Output of a DFT surrogate for known or invented materials (not simulated directly).

formula; functional; remark; mass density (ρ) [g/cm^3]
glassy 73.9Bi2O3–15.7SiO2–10.4ZnO (mol%); ML-r2SCAN+rVV10; a learned potential made the glass; 7.95
glassy Si0.85Al0.15O1.15N0.517; ML-r2SCAN+rVV10; a learned potential made the glass; 2.63
amorphous As22Ba15S63; ML-r2SCAN+rVV10; a learned potential made the glass; 3.60
glassy Hf0.56Si0.2Ti0.14Zr0.1O1.405N0.396; ML-r2SCAN+rVV10; a learned potential made the glass; 7.22
glassy 76.6Ta2O5–19.8SiO2–3.6Nb2O5 (mol%); ML-r2SCAN+rVV10; a learned potential made the glass; 6.76
glassy 62TeO2–38SnO2 (mol%); ML-r2SCAN+rVV10; a learned potential made the glass; 5.76
amorphous Ga65P35; ML-r2SCAN; a learned potential made the glass; 4.85
amorphous Ti68Si18Mg14; ML-r2SCAN; a learned potential made the glass; 3.95
glassy 76HfO2–21TiO2–3ZrO2 (mol%); ML-r2SCAN+rVV10; a learned potential made the glass; 8.34
a-Zr66Cu24Al10; ML-r2SCAN; a learned potential made the glass; 6.59
glassy 88.3ZnO–11.7B2O3 (mol%); ML-r2SCAN+rVV10; a learned potential made the glass; 4.86
amorphous Zr65Ta22La13 oxide; ML-r2SCAN+rVV10; a learned potential made the glass; 6.28